Au5Mn12(02-21) (R32) by ML-r²SCAN -> γ_surf 1.47 J m-2
Zn2Sm(10-11) (P6/mmm) by ML-r²SCAN -> γ_surf 1.06 J m-2
Zn4Cu4Ta3(110) (I4/mmm) by ML-r²SCAN -> γ_surf 1.95 J m-2
C13H13N3O4 (Pc), (010) surface by ML-r2SCAN+rVV10 -> γ_surf 0.14 J m-2
Ag6Sb3Ge3Si4P12(010) (Cm) by ML-r2SCAN+rVV10 -> γ_surf 1.01 J m-2
YSiB4(110) (Ama2) by ML-r²SCAN -> γ_surf 1.90 J m-2
AuY4(10-12) (P-3m1) by ML-r2SCAN+rVV10 -> γ_surf 1.12 J m-2
MnGe (P-62m), (10-10) surface by ML-r²SCAN -> γ_surf 1.18 J m-2
V6SiP(312) (Pm-3) by ML-r²SCAN -> γ_surf 2.70 J m-2
Mg2La18Ra(211) (Im-3m) by ML-r²SCAN -> γ_surf 0.72 J m-2
BeGa2GeP4 (I-42m), (211) surface by ML-r2SCAN+rVV10 -> γ_surf 1.26 J m-2
LaAuAs2 (P4/nmm), (100) surface by ML-r²SCAN -> γ_surf 0.93 J m-2
Ra3Hf2TeS9 (P1), (103) surface by ML-r2SCAN+rVV10 -> γ_surf 0.58 J m-2
cesium tungstate(201) (C2) by ML-r2SCAN+rVV10 -> γ_surf 0.30 J m-2
AlSc18Y8N27(11-20) (P3m1) by ML-r²SCAN -> γ_surf 2.03 J m-2
CaTlF3(21-31) (R3m) by ML-r²SCAN -> γ_surf 0.46 J m-2